BaSr3La3Zn2 (space group C2/m) / ML-DFT (r2SCAN) / G-modulus 10.8 GPa
monoclinic Rb2IrNb3Cl8F (space group Cm) / ML-DFT (r2SCAN) / G-modulus 10.5 GPa
rhombohedral Nb12AlIn2Sn (space group R3m) / ML-DFT (r2SCAN) / G-modulus 35.9 GPa
orthorhombic BeSi4Te (space group Cmmm) / ML-r²SCAN+rVV10 / G-modulus 48.9 GPa
monoclinic Ce3H6Pd9S10 (space group P2_1) / ML-DFT (r2SCAN) / G-modulus 31.6 GPa
rhombohedral Si4Ru5Ir (space group R-3m) / ML-DFT (r2SCAN) / G-modulus 121 GPa
In4Pt3Al (space group Pmm2) / ML-DFT (r2SCAN) / G-modulus 35.5 GPa
KBS4O12Cl4 (space group Cc) / ML-DFT (r2SCAN) / G-modulus 5.1 GPa
hexagonal AcNiIn (space group P-62m) / ML-DFT (r2SCAN) / G-modulus 25.1 GPa
CaCl(BF4)F6 (space group R-3) / ML-r²SCAN+rVV10 / G-modulus 7.6 GPa
monoclinic Cr2AlSe4 (space group C2/m) / ML-DFT (r2SCAN) / G-modulus 38.5 GPa
triclinic C24H18BrMn2KO8 (space group P-1) / ML-r²SCAN+rVV10 / G-modulus 6.4 GPa
tetragonal NaPN2 (space group I-42d) / ML-r²SCAN+rVV10 / G-modulus 90 GPa
orthorhombic SrPdGa (space group Pnma) / ML-DFT (r2SCAN) / G-modulus 20.6 GPa
Sr2Au6AlP (space group R-3m) / ML-DFT (r2SCAN) / G-modulus 19.3 GPa
cubic Rb2BeFe(CN)6 (space group Fm-3m) / ML-DFT (r2SCAN) / G-modulus 13.6 GPa